At the ML-r2SCAN+rVV10 with HSE06 band edges level, Sr2TiO4(001) [I4/mmm] covered by In(101) [I4/mmm] (remark: this method failed a lab check) shows an n-type barrier height of 0.34 eV.
According to ML-r2SCAN+rVV10 with HSE06 band edges, InN(11-20) [P63mc] covered by Pd(100) [Fm-3m] (remark: this method failed a lab check) has an n-type barrier height of -0.52 eV.
According to ML-r2SCAN+rVV10 with HSE06 band edges, BaAu2O4(101) [I41/a] covered by Ir2Si(001) [Pnma] (remark: this method failed a lab check) has an n-type barrier height of 1.12 eV.
According to ML-r2SCAN+rVV10 with HSE06 band edges, AgSbF6(110) [Ia-3] covered by Ti(10-11) [P63/mmc] (remark: this method failed a lab check) has an n-type barrier height of 0.09 eV.
According to ML-r2SCAN+rVV10 with HSE06 band edges, LaSF(001) [P4/nmm] covered by Al(100) [Fm-3m] (remark: this method failed a lab check) has an n-type barrier height of -0.23 eV.
At the ML-r2SCAN+rVV10 with HSE06 band edges level, Fm-3m Pt(100) on P42/mnm MnF2(110) (remark: this method failed a lab check) shows an n-type barrier height of 3.08 eV.
At the ML-r2SCAN+rVV10 with HSE06 band edges level, Fm-3m Pt(110) on R3m GeTe(11-20) (remark: this method failed a lab check) shows an n-type barrier height of 0.67 eV.
At the ML-r2SCAN+rVV10 with HSE06 band edges level, Pm-3m HoHg(100) on Fm-3m NaBr(100) (remark: this method failed a lab check; 4f levels left out) shows an n-type barrier height of 0.32 eV.
At the ML-r2SCAN+rVV10 with HSE06 band edges level, R-3m Ti5Al2C3(0001) on Pnma Sr3SiO(100) (remark: this method failed a lab check) shows an n-type barrier height of 0.70 eV.
At the ML-r2SCAN+rVV10 with HSE06 band edges level, AlN(10-10) [P63mc] covered by Co(0001) [P63/mmc] (remark: this method failed a lab check) shows an n-type barrier height of 2.98 eV.
According to ML-r2SCAN+rVV10 with HSE06 band edges, Pm-3m NbRh3(110) on R-3m CsICl2(01-12) (remark: this method failed a lab check) has an n-type barrier height of 1.90 eV.
According to ML-r2SCAN+rVV10 with HSE06 band edges, CaO(100) [Fm-3m] covered by Bi4Se3(0001) [R-3m], lattice match 2 (remark: this method failed a lab check) has an n-type barrier height of 4.06 eV.
At the ML-r2SCAN+rVV10 with HSE06 band edges level, ScVO4(110) [I41/amd] covered by Pt2In(0001) [P63/mmc] (remark: this method failed a lab check) shows an n-type barrier height of 0.38 eV.
According to ML-r2SCAN+rVV10 with HSE06 band edges, NbBO4(110) [I41/amd] covered by NbN(100) [Fm-3m] (remark: this method failed a lab check) has an n-type barrier height of 0.48 eV.
According to ML-r2SCAN+rVV10 with HSE06 band edges, SiC(110) [F-43m] covered by TiC(100) [Fm-3m] (remark: this method failed a lab check) has an n-type barrier height of 0.54 eV.
According to ML-r2SCAN+rVV10 with HSE06 band edges, Si3N4(10-10) [P31c] covered by Pd(100) [Fm-3m] (remark: this method failed a lab check) has an n-type barrier height of 4.49 eV.
At the ML-r2SCAN+rVV10 with HSE06 band edges level, LaOF(100) [P4/nmm] covered by ThN(100) [Fm-3m] (remark: this method failed a lab check) shows an n-type barrier height of 1.56 eV.
According to ML-r2SCAN+rVV10 with HSE06 band edges, LuNiSb(110) [F-43m] covered by PdCu3(100) [Pm-3m] (remark: this method failed a lab check) has an n-type barrier height of 0.26 eV.
At the ML-r2SCAN+rVV10 with HSE06 band edges level, SrGa4O7(100) [C2/c] covered by NbRh3(110) [Pm-3m] (remark: this method failed a lab check) shows an n-type barrier height of 1.03 eV.
At the ML-r2SCAN+rVV10 with HSE06 band edges level, Cmcm ScGe(010) on R-3m SnSb2Te4(0001) (remark: this method failed a lab check) shows an n-type barrier height of -0.31 eV.
According to ML-r2SCAN+rVV10 with HSE06 band edges, InGaZnO4(11-20) [R3m] covered by Cu(100) [Fm-3m] (remark: this method failed a lab check) has an n-type barrier height of 0.32 eV.
At the ML-r2SCAN+rVV10 with HSE06 band edges level, CdSe(110) [F-43m] covered by Gd2BiO2(001) [I4/mmm], lattice match 2 (remark: this method failed a lab check; 4f levels left out) shows an n-type barrier height of -0.40 eV.
According to ML-r2SCAN+rVV10 with HSE06 band edges, BeO(10-10) [P63mc] covered by Pd4S(001) [P-421c] (remark: this method failed a lab check) has an n-type barrier height of 5.48 eV.
At the ML-r2SCAN+rVV10 with HSE06 band edges level, ScPdSb(110) [F-43m] covered by FePt(001) [P4/mmm], lattice match 2 (remark: this method failed a lab check) shows an n-type barrier height of 0.40 eV.
At the ML-r2SCAN+rVV10 with HSE06 band edges level, CaO(100) [Fm-3m] covered by Ti8Se3(001) [C2/m] (remark: this method failed a lab check) shows an n-type barrier height of 0.94 eV.
At the ML-r2SCAN+rVV10 with HSE06 band edges level, BaNiO3(10-10) [P63/mmc] covered by NdS(100) [Fm-3m] (remark: this method failed a lab check; 4f levels left out) shows an n-type barrier height of 0.51 eV.
At the ML-r2SCAN+rVV10 with HSE06 band edges level, CaNb2O6(100) [Pbcn] covered by TaMoN(001) [P4/nmm], lattice match 2 (remark: this method failed a lab check) shows an n-type barrier height of 1.08 eV.
According to ML-r2SCAN+rVV10 with HSE06 band edges, Li3NbO4(100) [I-43m] covered by Sb2Te(0001) [P-3m1] (remark: this method failed a lab check) has an n-type barrier height of 2.37 eV.
According to ML-r2SCAN+rVV10 with HSE06 band edges, ZnGeAs2(110) [I-42d] covered by PtSn(10-11) [P63/mmc] (remark: this method failed a lab check) has an n-type barrier height of 0.69 eV.
At the ML-r2SCAN+rVV10 with HSE06 band edges level, P21/c Pd7Se2(001) on I4/mmm Sr2ZnN2(001) (remark: this method failed a lab check) shows an n-type barrier height of 1.03 eV.
According to ML-r2SCAN+rVV10 with HSE06 band edges, I4/mcm W5Si3(110) on P63/mmc WS2(0001) (remark: this method failed a lab check) has an n-type barrier height of 0.63 eV.
According to ML-r2SCAN+rVV10 with HSE06 band edges, Dy2O3(110) [Ia-3] covered by Co2MnSi(110) [Fm-3m] (remark: this method failed a lab check; 4f levels left out) has an n-type barrier height of 2.09 eV.